Rough figures, taken from calculations and perturbed at random

formula  symmetry  system  theory  activation energy for migration (within the (0 0 1) plane) [eV]
BN  P63/mmc  S on interstitial sites [0], hexagonal  approximate HSE06  0.21